According to ML-r2SCAN, PdFe<sub>2</sub>Si (Pm-3m, No. 221) has an imaginary permittivity ε″ at 633 nm of 19.
According to ML-r²SCAN+rVV10, C<sub>8</sub>H<sub>14</sub>CdCl<sub>2</sub>N<sub>6</sub>O<sub>2</sub> (P-1, No. 2) has a CB1–CB2 separation of 0.1 eV.
According to ML-HSE06, CdAlCrO<sub>5</sub>H (P2<sub>1</sub>/c, No. 14) has an estimated E<sub>gap</sub> with SO coupling of 3.8 eV.
At the ML-r2SCAN level, LiK2CrF6 (R3c) shows a net spin moment of 0.29 μB per atom.
According to ML-r2SCAN, Pd<sub>2</sub>YGe (Cmcm, No. 63) has a reflectivity at 450 nm of 45 %.
According to ML-r²SCAN+rVV10 with HSE06 band edges, rhombohedral alumina(0001) with an orthorhombic ditungsten carbide (101) overlayer (remark: this method failed a lab check) has a Φ<sub>Bp</sub> of 4.3 eV.
According to ML-r²SCAN+U and HSE06, SnMn<sub>2</sub>MgO<sub>6</sub> (R3, No. 146) has an optical index n of 2.5.
According to ML-HSEsol, Hg<sub>3</sub>Mg<sub>8</sub>CaTe<sub>12</sub> (P1, No. 1) has a net spin moment of 0.00 μB per atom.